Task: estimate the ML-r2SCAN+rVV10 result for the (10-10) surface of Mg4Se3S (P63/mmc).
Answer: ionization energy 5.91 eV

Task: estimate the ML-r²SCAN result for Ti2Pb6CdBa7O24 (R32, rhombohedral).
Answer: electronic permittivity by r2SCAN 5.58

Task: estimate the ML-r2SCAN with HSE06 band edges result for MgIn on a c-BN (110) substrate (remark: this method failed a lab check).
Answer: electron barrier 2.27 eV

Q: What does ML-r²SCAN give for Cs6Cu8Si7Ge (Pmc21)?
A: The bulk modulus is 24.0 GPa.

Q: What does ML-r2SCAN+U and HSE06 give for FeTa3(PO4)6 (R3)?
A: The static dielectric constant is 10.0.

Q: What does ML-r²SCAN give for Ba in Cu at 850 K?
A: The free energy of segregation to grain boundaries is -2.26 eV.

Task: estimate the ML-r²SCAN result for the (001) face of VHfSi (P4/nmm, tetragonal).
Answer: work function 2.92 eV

Task: estimate the ML-r2SCANh result for Ti4BiMn2NaO12 (Pm, monoclinic).
Answer: static dielectric constant 55.5